Estimates, from a fitted model

# ML-estimated Young's modulus [GPa]; ML-estimated thermal conductivity [W/(cm K)]
Co3RhN [Pm-3m] = 223, 0.163
Hf3Si0.74Ge0.26C2 = 307, 0.246
tantalum molybdenum carbide (Ta0.97Mo0.03C0.996) = 510, 0.472
hexagonal Nb1.95Yb1.05 intermetallic [P6_3/mmc, No. 194] = 76, 0.138
PZn12 = 101, 0.391
Ti0.75Zr0.25C0.95 [Fm-3m] = 430, 0.348
Ir0.5695Pt0.1005S2 = 141, 0.095
Yb2Er2Lu2Ti6O21 = 259, 0.0197
Li3Mn4N4Sr3 = 100, 0.0311
monoclinic gadolinium thulium boride (Gd1.8Tm0.2B5) [P2_1/c, No. 14] = 219, 0.131
copper silicide (Cu5Si3) = 158, 0.58
Ti3Hf2C3O2 = 342, 0.206
Tb2Tl3B6As3O24 = 103, 0.0242
Lu8Tl3 intermetallic = 75, 0.109
hexagonal Hf0.21Ti0.79 intermetallic [P6_3/mmc, No. 194] = 114, 0.165
LaCo2 intermetallic = 72, 0.114
Sr3Cr5As2O15 = 126, 0.0252
titanium fluoride (Ti2F3) = 98, 0.0385
GeAu5 = 57, 0.306
Sn12Ge2Sb6Te29 = 45.7, 0.0053
Sm0.8Ce0.2 intermetallic = 48.1, 0.073
Zr0.714Ti0.306Cr1.86Mo0.12 intermetallic = 155, 0.219
CsCoAsO4 = 50, 0.0186
Ti0.3CW0.7 = 521, 0.326
titanium zirconium chromium oxide (Ti0.177Zr0.708Cr0.112O0.0018) = 91, 0.070
Mn6Si7Pt16 = 177, 0.092
Al0.8Nb0.8448Ru6.32Ta0.0352 = 323, 0.191
NiIrO3 = 192, 0.082
YFeSiO5 = 189, 0.053
tetragonal Fe3.32Ge0.68N0.95 [I4/mcm, No. 140] = 187, 0.068
Ge6P = 109, 0.0477
Ti0.96Hf0.04C0.97 [Fm-3m] = 454, 0.387